Estimates for ideal, clean interfaces

According to surrogate r2SCAN+rVV10, KI(100) deposited on cubic CdS(110) has a work of interfacial separation of 0.26 J/m2. According to surrogate r2SCAN+rVV10, Pm-3m NdZn(110) on Pnma TiSi(210) has a work of interfacial separation of 2.21 J/m2. At the surrogate r2SCAN+rVV10 level, HoTe(100) deposited on HfC(100) shows a work of interfacial separation of 1.13 J/m2. At the surrogate r2SCAN+rVV10 level, cubic CsPbBr3(100) deposited on Sr3Sn2O7(100) shows a work of interfacial separation of 0.87 J/m2. According to surrogate r2SCAN+rVV10, Nb2B3(010) deposited on La2SiO5(100) (remark: this method failed a lab check: work of separation) has a work of interfacial separation of 1.81 J/m2. According to surrogate r2SCAN+rVV10, I4/mmm TaNi2(110) on Pm-3m TmTl(111) has a work of interfacial separation of 2.95 J/m2. At the surrogate r2SCAN+rVV10 level, NdPt2(100) deposited on tetragonal YSi2(001) shows a work of interfacial separation of 3.54 J/m2. According to surrogate r2SCAN+rVV10, IrSi(010) deposited on ilmenite-type CaSnO3(01-12) (remark: this method failed a lab check: work of separation) has a work of interfacial separation of 2.69 J/m2. According to surrogate r2SCAN+rVV10, Imm2 Cu2GeTe3(121) on P63/mmc Lu(10-10) has a work of interfacial separation of 2.86 J/m2. According to surrogate r2SCAN+rVV10, VB2(10-12) deposited on Ag2SiS3(001) (remark: this method failed a lab check: work of separation) has a work of interfacial separation of 2 J/m2. According to surrogate r2SCAN+rVV10, HfH2(112) deposited on Sn(110) has a work of interfacial separation of 1.76 J/m2. According to surrogate r2SCAN+rVV10, Pd4S(001) deposited on orthorhombic BiVO4(010) (remark: this method failed a lab check: work of separation) has a work of interfacial separation of 1.27 J/m2. At the surrogate r2SCAN+rVV10 level, Mo(100) deposited on hexagonal ZnS(10-10) [4H polytype] (remark: this method failed a lab check: work of separation) shows a work of interfacial separation of 2.21 J/m2. According to surrogate r2SCAN+rVV10, P4/nmm TaMoN(001) on F-43m CdTe(110) (remark: this method failed a lab check: work of separation) has a work of interfacial separation of 0.63 J/m2. According to surrogate r2SCAN+rVV10, monoclinic Al2O3(100) deposited on ZnAl2Se4(001) has a work of interfacial separation of 0.47 J/m2. According to surrogate r2SCAN+rVV10, Pm-3m Pd3Sn(111) on P3121 Se(10-10) (remark: this method failed a lab check: work of separation) has a work of interfacial separation of 1.16 J/m2. According to surrogate r2SCAN+rVV10, Ni3P(110) deposited on BaO(100) (remark: this method failed a lab check: work of separation) has a work of interfacial separation of 1.05 J/m2. At the surrogate r2SCAN+rVV10 level, Cu2GeTe3(101) deposited on Pd2Si(10-10) shows a work of interfacial separation of 1.84 J/m2. At the surrogate r2SCAN+rVV10 level, Mo(110) deposited on Ni2In3(0001) shows a work of interfacial separation of 3.09 J/m2. According to surrogate r2SCAN+rVV10, HfIr3(100) deposited on MgO(100) (remark: this method failed a lab check: work of separation) has a work of interfacial separation of 1.14 J/m2. According to surrogate r2SCAN+rVV10, SrGd2O4(001) deposited on AgCd2GaS4(100) has a work of interfacial separation of 0.68 J/m2. At the surrogate r2SCAN+rVV10 level, CuAu3(110) deposited on monoclinic Al2O3(100) (remark: this method failed a lab check: work of separation) shows a work of interfacial separation of 0.71 J/m2. According to surrogate r2SCAN+rVV10, Mo(110) deposited on CuInTe2(110) (remark: this method failed a lab check: work of separation) has a work of interfacial separation of 2.19 J/m2. At the surrogate r2SCAN+rVV10 level, Bi2OS2(001) deposited on cubic LaAlO3(110) shows a work of interfacial separation of 0.56 J/m2.